compound, space group, functional, remark, estimated band gap [eV]
Cs4Li6Th5Se15, Imma, ML-r2SCAN+rVV10, -, 2.13
Mg₂HgSnSe₄, I4̄2m, ML-r2SCAN+rVV10, -, 0.72
Hf₆Zr₆C₃N₇, Pm, ML-r2SCAN, -, 0.00
ordered Ba₁.₅Sr₁.₅Bi, P6₃/mmc, ML-r2SCAN, -, 0.00
Hf4AsSe5, C2/m, ML-r2SCAN, -, 0.00
Bi₃W₄P₃S₈, P3, ML-r2SCAN+rVV10, -, 0.43
Dy6Al7Cu17Ir, Fm-3m, ML-r2SCAN, 4f levels left out, 0.00
SrLa₂Pd₂, P4/mbm, ML-r2SCAN, -, 0.00